ScPd4Al3 intermetallic (R-3m, no. 166) by ML-r2SCAN => mean imaginary part of the interband dielectric function from 800 to 2500 nm 24.4
C14H10MgN6O4 (Cc, no. 9) by ML-r²SCAN+rVV10 => elastic stiffness C33 30 GPa